Output of a DFT surrogate for known or invented materials (not calculations).

rhombohedral SrRhPd2Ga4 (R-3m, no. 166) was studied in ML-r²SCAN, where its hyperbolic spectral bandwidth Δ(ħω) equals 0.001 eV.
monoclinic Sr9TiAl6In6Pt2 (Pm, no. 6) was studied in ML-r²SCAN, where its hyperbolic spectral bandwidth Δ(ħω) equals 0.000 eV.